Rough figures, taken from calculations and perturbed at random.

Property: electron injection barrier; system: the orthorhombic IrSi(010)/tetragonal ZnSnP₂(101) interface (remark: this method failed a lab check: a barrier's change between two metals on one substrate); approximate r²SCAN+rVV10 with HSE06 band edges value: 0.7 eV.
Approximate r²SCAN+rVV10 with HSE06 band edges predicts the electron injection barrier for the cubic Cu(100)/tetragonal InGaP₂(001) [zincblende (100)] interface (remark: this method failed a lab check: a barrier's change between two metals on one substrate) to be about 0.73 eV.
In approximate r²SCAN+rVV10 with HSE06 band edges, the electron injection barrier associated with the monoclinic NbAs₂(001)/orthorhombic AlTaO₄(010) interface (remark: this method failed a lab check: a barrier's change between two metals on one substrate) is about 0.9 eV.
In the case of a NiTe₂ contact to PtS₂ monolayer (remark: this method failed a lab check: a barrier's change between two contacts, against spectra), the electron injection barrier from approximate r²SCAN+rVV10 with HSE06 band edges is about 0.8 eV.
For Zr(0001) on top of matlockite-structured BiOCl(001), the electron injection barrier expected from approximate r²SCAN+rVV10 with HSE06 band edges is 1.1 eV.
Method: approximate r²SCAN with HSE06 band edges; property: electron injection barrier; structure: Mo3Ge on ZnTe(001) (remark: this method failed its lab check); value: 1.2 eV.
Within approximate r²SCAN+rVV10 with HSE06 band edges, the electron injection barrier for Cmc21 WP2(111) on R-3m RbLaS2(0001) (remark: this method failed a lab check: a barrier's change between two metals on one substrate) comes to 2.70 eV.
For the electron injection barrier for an YGa/c-BN(001) Schottky junction (remark: this method failed its lab check), the approximate r²SCAN with HSE06 band edges value is 2.62 eV.
For a NbSi₂/AlSb(001) Schottky junction (remark: this method failed a lab check: a barrier's change between two contacts on one III–V crystal; this method failed a lab check: a barrier's change between two nitrides or other such compounds on Si or Ge), the electron injection barrier at the approximate r²SCAN with HSE06 band edges level of theory is 0.95 eV.
For a ScH₂/AlGaSb₂(001) Schottky junction (remark: this method failed its lab check), the approximate r²SCAN with HSE06 band edges electron injection barrier is 0.32 eV.
Note that the approximate r²SCAN with HSE06 band edges electron injection barrier for a ZrAl₃/ZnSe(001) Schottky junction (remark: this method failed its lab check) is 0.9 eV.
In this work, the electron injection barrier for Y2In on ZnO(10-10) (remark: this method failed its lab check) at the approximate r²SCAN with HSE06 band edges level is about 0.62 eV.
